# Estimates from a network trained on simulations for real and hypothetical materials (not first-principles results)

compound & method & remark & formation energy E$_f$ [eV per atom] \\
\hline
melt-quenched amorphous SiNH (atomic ratio Si:N:H = 26:41:33, 1.827 g/cc) & ML-r²SCAN+rVV10 & a learned potential made the glass & -0.7 \\
melt-quenched amorphous silicon magnesium oxynitride (Si$_{0.75}$Mg$_{0.25}$O$_{0.875}$N$_{0.583}$) & ML-r²SCAN+rVV10 & a learned potential made the glass & -2.2 \\
melt-quenched amorphous Zr$_{0.61}$Si$_{0.23}$Ta$_{0.16}$O$_{2.08}$ & ML-r²SCAN+rVV10 & a learned potential made the glass & -3.4 \\
melt-quenched amorphous Sb$_{0.73}$Sn$_{0.27}$ & ML-r²SCAN+rVV10 & a learned potential made the glass & 0.1 \\